Machine-learning estimates, not calculations

SrGa₄(112)/Zn₂SnO₄(001) [spinel (100)]
functional: ML-predicted r2SCAN+rVV10
remark: this method failed a lab check: work of separation
W_sep: 1.79 J/m²

R-3m Sb(0001) on Pmmn TaNi3(001)
functional: ML-predicted r2SCAN+rVV10
W_sep: 2.32 J/m²

δ-NbN(100)/Sn(110)
functional: ML-predicted r2SCAN+rVV10
W_sep: 1.22 J/m²

Au(111)/GaPO₄(011̄2)
functional: ML-predicted r2SCAN+rVV10
remark: this method failed a lab check: a work of adhesion's change between two substrates
W_sep: 0.36 J/m²

Pt(111)/CuInTe₂(110)
functional: ML-predicted r2SCAN+rVV10
remark: this method failed a lab check: work of separation
W_sep: 1.98 J/m²

ZrMo₂(111)/Cu₃Ge(100)
functional: ML-predicted r2SCAN+rVV10
W_sep: 3.79 J/m²

Fm-3m ZrB12(110) on P42/nmc ZrO2(100)
functional: ML-predicted r2SCAN+rVV10
remark: this method failed a lab check: work of separation
W_sep: 2.62 J/m²

P63/mmc Hf(0001) on P4/mmm CoPt(001)
functional: ML-predicted r2SCAN+rVV10
W_sep: 5.79 J/m²

P-421c Pd4S(100) on P3121 AlPO4(10-10)
functional: ML-predicted r2SCAN+rVV10
remark: this method failed a lab check: work of separation
W_sep: 0.98 J/m²

Pm-3m Na3OCl(100) on P63/mmc LiO(10-12)
functional: ML-predicted r2SCAN+rVV10
W_sep: 1.19 J/m²

Hf₂Te(001)/As₂Te₃(001)
functional: ML-predicted r2SCAN+rVV10
remark: this method failed a lab check: work of separation
W_sep: 0.87 J/m²

Sr(111) on La2SiO5(−101) (X1 oxyorthosilicate structure)
functional: ML-predicted r2SCAN+rVV10
remark: this method failed a lab check: a work of adhesion's change between two substrates
W_sep: 0.75 J/m²

Sc₂C(0001)/Ba₂Nb₅O₉(001)
functional: ML-predicted r2SCAN+rVV10
W_sep: 2.42 J/m²

Co₂FeGa(100)/Ti₂O(011̄1)
functional: ML-predicted r2SCAN+rVV10
W_sep: 3.78 J/m²

Ru₂B₃(101̄2)/Pb(111)
functional: ML-predicted r2SCAN+rVV10
W_sep: 2.2 J/m²

ZrPtGe(100)/ScPt(110)
functional: ML-predicted r2SCAN+rVV10
W_sep: 2.9 J/m²